1L-MoS$_2$ with an amorphous Zr$_{0.9}$Ta$_{0.1}$O$_{2.05}$ overlayer by ML-r²SCAN with hybrid band edges (remark: a learned potential made the glass; this method failed a lab check) → electron barrier 1.75 eV
amorphous La0.9Zn0.1O1.45 on GaN by ML-r²SCAN with hybrid band edges (remark: a learned potential made the glass; this method failed a lab check) → electron barrier 1.59 eV
InGaAs$_2$ with an amorphous Ta$_{0.9}$Hf$_{0.1}$O$_{2.45}$ overlayer by ML-r²SCAN with hybrid band edges (remark: a learned potential made the glass; this method failed a lab check) → electron barrier 2.07 eV
1L-MoS$_2$ with an amorphous Be$_{0.8}$Zr$_{0.2}$O$_{1.2}$ overlayer by ML-r²SCAN with hybrid band edges (remark: a learned potential made the glass; this method failed a lab check) → electron barrier 3.04 eV
1L-MoTe$_2$ with an amorphous Zr$_{0.9}$Sr$_{0.1}$O$_{1.9}$ overlayer by ML-r²SCAN with hybrid band edges (remark: a learned potential made the glass; this method failed a lab check) → electron barrier 1.73 eV
amorphous Si0.6Sr0.4S0.97N0.42 on GaAs by ML-r²SCAN with hybrid band edges (remark: a learned potential made the glass; this method failed a lab check) → electron barrier 2.03 eV
Ga$_2$AsP with an amorphous B$_{0.8}$Mg$_{0.2}$O$_{1.4}$ overlayer by ML-r²SCAN with hybrid band edges (remark: a learned potential made the glass; this method failed a lab check) → electron barrier 3.38 eV
1L-MoS$_2$ with an amorphous La$_{0.7}$Ba$_{0.3}$O$_{1.35}$ overlayer by ML-r²SCAN with hybrid band edges (remark: a learned potential made the glass; this method failed a lab check) → electron barrier 3.49 eV
GaN with an amorphous Zr$_{0.9}$Pr$_{0.1}$O$_{1.95}$ overlayer by ML-r²SCAN with hybrid band edges (remark: a learned potential made the glass; this method failed a lab check; 4f levels left out) → electron barrier 1.37 eV
Si with an amorphous Hf$_{0.8}$Ti$_{0.2}$O$_{1.71}$N$_{0.19}$ overlayer by ML-r²SCAN with hybrid band edges (remark: a learned potential made the glass; this method failed a lab check) → electron barrier 0.82 eV
InGaAs$_2$ with an amorphous HfO$_{1.71}$N$_{0.19}$ overlayer by ML-r²SCAN with hybrid band edges (remark: a learned potential made the glass; this method failed a lab check) → electron barrier 2.64 eV
amorphous Si0.8Al0.2O1.9 on SiGe3 by ML-r²SCAN with hybrid band edges (remark: a learned potential made the glass; this method failed a lab check) → electron barrier 3.87 eV
1L-MoS$_2$ with an amorphous Ta$_2$Zr$_2$O$_9$ overlayer by ML-r²SCAN with hybrid band edges (remark: a learned potential made the glass; this method failed a lab check) → electron barrier 1.42 eV
1L-WSe$_2$ with an amorphous Sr$_{0.7}$Al$_{0.3}$O$_{1.15}$ overlayer by ML-r²SCAN with hybrid band edges (remark: a learned potential made the glass; this method failed a lab check) → electron barrier 2.82 eV
amorphous Mg0.8Al0.2O1.1 on 4H-SiC by ML-r²SCAN with hybrid band edges (remark: a learned potential made the glass; this method failed a lab check) → electron barrier 0.13 eV
GaN with an amorphous Tm$_{0.9}$Al$_{0.1}$O$_{1.5}$ overlayer by ML-r²SCAN with hybrid band edges (remark: a learned potential made the glass; this method failed a lab check; 4f levels left out) → electron barrier 1.49 eV
1L-MoTe$_2$ with an amorphous Zr$_{0.8}$Y$_{0.2}$O$_{1.9}$ overlayer by ML-r²SCAN with hybrid band edges (remark: a learned potential made the glass; this method failed a lab check) → electron barrier 1.67 eV
amorphous Ga0.5Ho0.5O0.91N0.39 on GaN by ML-r²SCAN with hybrid band edges (remark: a learned potential made the glass; this method failed a lab check; 4f levels left out) → electron barrier 0.67 eV
4H-SiC with an amorphous Nb$_{0.6}$Ga$_{0.4}$O$_{2.1}$ overlayer by ML-r²SCAN with hybrid band edges (remark: a learned potential made the glass; this method failed a lab check) → electron barrier 0.04 eV
GaN with an amorphous Ti$_{0.8}$Zn$_{0.2}$O$_{1.8}$ overlayer by ML-r²SCAN with hybrid band edges (remark: a learned potential made the glass; this method failed a lab check) → electron barrier 0.77 eV
1L-MoTe$_2$ with an amorphous B$_2$O$_3$ overlayer by ML-r²SCAN with hybrid band edges (remark: a learned potential made the glass; this method failed a lab check) → electron barrier 3.06 eV
Ge with an amorphous Zr$_{0.8}$Pr$_{0.2}$O$_{1.9}$ overlayer by ML-r²SCAN with hybrid band edges (remark: a learned potential made the glass; this method failed a lab check; 4f levels left out) → electron barrier 2.31 eV
1L-MoS$_2$ with an amorphous Ba$_2$Ta$_2$O$_7$ overlayer by ML-r²SCAN with hybrid band edges (remark: a learned potential made the glass; this method failed a lab check) → electron barrier 3.27 eV
amorphous GaLuO3 on Si by ML-r²SCAN with hybrid band edges (remark: a learned potential made the glass; this method failed a lab check) → electron barrier 0.65 eV